| Crystal | Space group | Functional | Static relative permittivity |
|---|---|---|---|
| ScAl3Ga2Ag6O12 | Cm | ML-r²SCAN | 10.7 |
| SmRhO3 | Pnma | ML-r²SCAN | 17.4 |